Predictions of a model fitted to DFT (not simulated directly):

Formula; Symmetry; System; Functional; Remark; Result
rhombohedral Ca2OCN2; #166; missing nitrogen atom; ML-HSE06; further charges may be stable; (0/1−) charge transition level above the VBM 4.6 eV
NbPdAu6; P4/mmm; -; ML-r2SCAN; -; B0 166 GPa
orthorhombic ordered Sn0.5Ge0.5S; #62; -; ML-r2SCAN; -; clamped-ion permittivity ε∞ computed with the r2SCAN functional 11
trigonal InK3Sb2O2Se4 (01-13) surface; #156; -; ML-r2SCAN; -; specific surface energy 0.3 J/m²
Mg4Nb3VB4; P21; (021) surface; ML-PBEsol; -; specific surface energy 1.9 J/m²
triclinic RuTi2ZrN; #2; -; ML-r2SCAN; -; electrical resistivity at 300 K 59 uOhm cm
NbAl gate on a-SiO2; -; -; ML-r2SCAN; a learned potential made the glass; unrelaxed work of separation 1.0 J/m²
AgZn on CdS(000-1); -; -; ML-r2SCAN with HSE06 band edges; this method failed a lab check; n-type barrier height 0.4 eV
Sn(101)–monolayer h-BN interface; -; -; ML-r2SCAN+rVV10; -; unrelaxed work of separation W_sep 0.3 J/m²
Co(10-10)–monolayer SnO interface; -; -; ML-r2SCAN+rVV10 with HSE06 band edges; this method failed a lab check; n-type barrier height 1.8 eV
AlZn2O2(PO4); Pnma; Zn migration by the vacancy mechanism, charge: 2, path: the easiest; ML-HSE06 on a learned potential's paths; -; migration barrier Em 0.8 eV
Sb3Ir on amorphous ZrO2; -; -; ML-r2SCAN; a learned potential made the glass; unrelaxed work of separation 0.3 J/m²
Si4V2In5; P2/m; -; ML-r2SCAN; -; Drude plasma energy ħΩ_p 2.7 eV
CdIn2S4; P-42m; (100) surface; ML-r2SCAN+rVV10; -; specific surface energy 0.7 J/m²
orthorhombic Zn2Mg4La (010) surface; #65; -; ML-RPBE; -; RPBE ΔE_ads(*H) -0.2 eV
cubic RhZn7; #225; single Rh ↔ Zn site swap, charge: 0; ML-r2SCAN; -; antisite pair formation energy (nearby sites) 0.1 eV
rhombohedral Al4Hf9KF49; #167; -; ML-r2SCAN; -; optical permittivity ε_opt 2.2
tetragonal CdAg2O4; #88; nitrogen atom occupying an oxygen lattice site; ML-HSE06; further charges may be stable; (1+/0) charge transition level above the VBM 0.8 eV
Mg3ZnSe4; P-43m; -; ML-r2SCAN and r2SCAN+rVV10; -; static εr 7
rhombohedral Ge2Te3; #148; interstitial copper, in the growth that favours it most; ML-r2SCAN+rVV10 with HSE06 band edges; further charges may be stable; defect formation energy E^f for a mid-gap Fermi level 0.6 eV
amorphous Se87Ti7Mg6 oxide; -; -; ML-r2SCAN; a learned potential made the glass; formation energy E_f -1.6 eV atom⁻¹
triclinic Ni4Mn2Zr3 (10-1) surface; #2; -; ML-r2SCAN; -; specific surface energy 2.2 J/m²
tetragonal Au11ZnTi3Mg4Ba3; #119; -; ML-r2SCAN; -; elastic shear modulus 23 GPa
amorphous C-P-N (37 at.% P and 9 at.% N, balance C, 2.720 g/cm3); -; -; ML-r2SCAN+rVV10; a learned potential made the glass; ΔEf 0.2 eV atom⁻¹
monoclinic La2H2SeN2; #4; -; ML-r2SCAN+rVV10; -; valence-band hole effective mass 1.2 mₑ
HfN(100)–monolayer Sb2Te3 interface; -; -; ML-r2SCAN+rVV10 with HSE06 band edges; this method failed a lab check; n-type barrier height -0.4 eV
monoclinic Al2Au2PtCu2; #12; -; ML-r2SCAN; -; Drude plasma energy ħΩ_p 6.4 eV
Ta4Ir5Al5; I-4; -; ML-r2SCAN; -; estimated band-gap energy 0.2 eV
ZnMg3S4; R3m; Zn on S's site, in the growth that favours it most; ML-r2SCAN with HSE06 band edges; further charges may be stable; defect formation energy E^f for a mid-gap Fermi level 2.7 eV
orthorhombic Sn4YInK2; #19; -; ML-HSE06; -; estimated band-gap energy 0.8 eV
orthorhombic Sn3NbMn2; #65; -; ML-PBEsol; -; electrical resistivity at 300 K 47 uOhm cm
monoclinic GaSeS; #14; -; ML-HSE06; -; optical permittivity ε_opt 5.9